According to ML-DFT (r2SCAN), orthorhombic BrNiP [Pnma] (remark: without LO-TO splitting) has a top optical phonon of 467 cm⁻¹.
At the ML-DFT (r2SCAN) level, trigonal Ca2Ti6N2O11 [P3m1] (remark: without LO-TO splitting) shows a top optical phonon of 859 cm⁻¹.
According to ML-hybrid DFT (HSE06), orthorhombic Sc3AlAs4O16 [Pna21] (remark: without LO-TO splitting) has a top optical phonon of 978 cm⁻¹.
According to ML-DFT (r2SCAN), tetragonal HfMg2Zn4Fe6 [I4mm] (remark: without LO-TO splitting) has a top optical phonon of 313 cm⁻¹.
At the ML-DFT (r2SCAN) level, monoclinic CsKTlCl6 [Cm] (remark: without LO-TO splitting) shows a top optical phonon of 305 cm⁻¹.
At the ML-DFT (r2SCAN) level, hexagonal LaBeAl11O19 [P63mc] (remark: without LO-TO splitting) shows a top optical phonon of 943 cm⁻¹.
According to ML-r²SCAN+U, rhombohedral Sr3MgMnO6 [R-3c] (remark: without LO-TO splitting) has a top optical phonon of 627 cm⁻¹.
According to ML-r²SCAN+U, hexagonal Y3BeTiS7 [P63] (remark: without LO-TO splitting) has a top optical phonon of 547 cm⁻¹.
At the ML-r²SCAN+U level, triclinic Cr4O7 [P-1] (remark: without LO-TO splitting) shows a top optical phonon of 720 cm⁻¹.
At the ML-DFT (r2SCAN) level, PbNb2O(P4O13)(P2O7) [C2/m] (remark: without LO-TO splitting) shows a top optical phonon of 1316 cm⁻¹.
At the ML-r²SCAN+rVV10 level, SbMnSe2I [Pnma] (remark: without LO-TO splitting) shows a top optical phonon of 226 cm⁻¹.
At the ML-PBE0 level, orthorhombic Sm2SnO5 [Cmcm] (remark: without LO-TO splitting) shows a top optical phonon of 693 cm⁻¹.
According to ML-DFT (r2SCAN), CsTlZnB2O5 [P1] (remark: without LO-TO splitting) has a top optical phonon of 1417 cm⁻¹.
At the ML-DFT (r2SCAN) level, rhombohedral Dy12Si6Te14Se7S9 [R3m] (remark: without LO-TO splitting) shows a top optical phonon of 508 cm⁻¹.
At the ML-DFT (r2SCAN) level, monoclinic Sr2Ag2Mn [C2/c] (remark: without LO-TO splitting) shows a top optical phonon of 170 cm⁻¹.
At the ML-DFT (r2SCAN) level, Y5Si2Sb3O16 [P-1] (remark: without LO-TO splitting) shows a top optical phonon of 999 cm⁻¹.
At the ML-DFT (r2SCAN) level, orthorhombic TbMnSi2 [Cmcm] (remark: without LO-TO splitting) shows a top optical phonon of 422 cm⁻¹.
At the ML-r²SCAN+U level, tetragonal NiInGeSe6 [P42nm] (remark: without LO-TO splitting) shows a top optical phonon of 265 cm⁻¹.
At the ML-r²SCAN+U level, Ni4V2O9 [P-3c1] (remark: without LO-TO splitting) shows a top optical phonon of 760 cm⁻¹.
At the ML-DFT (r2SCAN) level, LaLu(BO3)2 [P-31m] (remark: without LO-TO splitting) shows a top optical phonon of 1231 cm⁻¹.
According to ML-DFT (r2SCAN), Ba3Al10GeO20 [C2/m] (remark: without LO-TO splitting) has a top optical phonon of 957 cm⁻¹.
According to ML-r²SCAN+rVV10, trigonal NaLiLaScTe4 [P-3m1] (remark: without LO-TO splitting) has a top optical phonon of 278 cm⁻¹.
According to ML-DFT (r2SCAN), tetragonal Na2ZrF6 (sodium hexafluorozirconate) [P42/nmc] (remark: without LO-TO splitting) has a top optical phonon of 572 cm⁻¹.
According to ML-DFT (r2SCAN), orthorhombic BiPtPO6 [Ibam] (remark: without LO-TO splitting) has a top optical phonon of 964 cm⁻¹.